Surrogate-model predictions

[estimated r²SCAN+rVV10] CuAl2(110) on In(110): work of separation W_sep = 1.4 J m-2
[estimated r²SCAN+rVV10] FeNi(101) on In(001): work of separation W_sep = 2.3 J m-2
[estimated r²SCAN+rVV10] Pt3Si(110) on monoclinic MoO2(10-1): work of separation W_sep = 1.8 J m-2
[estimated r²SCAN+rVV10] Cmce CoGe2(110) on Fm-3m MgO(100) (remark: this method failed a lab check: work of separation): work of separation W_sep = 0.8 J m-2
[estimated r²SCAN+rVV10] AlNbO4(001) on WS2(0001): work of separation W_sep = 0.3 J m-2
[estimated r²SCAN+rVV10] P-3m1 MgBe2N2(10-11) on Immm K2PtS2(011): work of separation W_sep = 0.5 J m-2
[estimated r²SCAN+rVV10] cubic C(110) on RbHoO2(0001): work of separation W_sep = 0.4 J m-2
[estimated r²SCAN+rVV10] TbMg(100) on Ba2PbO4(001) (remark: this method failed a lab check: work of separation): work of separation W_sep = 3.8 J m-2